Machine-learning estimates, not calculations

Cr$_3$C (001) on top of Ti$_6$O (10-10) was studied in estimated r2SCAN+rVV10, where its work of interfacial separation equals 5.4 J m⁻².

Within estimated r2SCAN+rVV10, the Ni (001)–MgTiO$_3$ (0001) interface (remark: this method failed a lab check: a work of adhesion's change between two substrates) is found to have a work of separation (WoS) of 0.98 J m⁻².

Within estimated r2SCAN+rVV10, P63/mmc ScTe(10-13) on Im-3m Ta(110) is found to have a work of interfacial separation of 2.48 J m⁻².

Within estimated r2SCAN+rVV10, Ti$_6$O (0001) on top of AlSb (100) (remark: this method failed a lab check: work of separation) is found to have a work of interfacial separation of 2.76 J m⁻².

Within estimated r2SCAN+rVV10, R-3c NaNO3(0001) on R-3m B(10-11) is found to have a work of interfacial separation of 1.9 J m⁻².

Within estimated r2SCAN+rVV10, TbZn (111) on top of Li$_2$PdO$_2$ (011) (remark: this method failed a lab check: work of separation) is found to have a work of interfacial separation of 2.29 J m⁻².

Within estimated r2SCAN+rVV10, TeO$_3$ (01-12) on top of Zn$_2$PN$_3$ (100) is found to have a work of interfacial separation of 2.22 J m⁻².

LiPb (11-20) on top of Bi$_2$Te$_3$ (0001) was studied in estimated r2SCAN+rVV10 (remark: this method failed a lab check: work of separation), where its work of interfacial separation equals 0.48 J m⁻².